Values estimated by a neural network for real and hypothetical materials (not simulated directly)

With ML-r2SCAN+rVV10 with HSE06 band edges, we obtain for single-layer WSSe (S side down) supported on Al(111) (remark: this method failed a lab check) an n-SBH of 0.38 eV.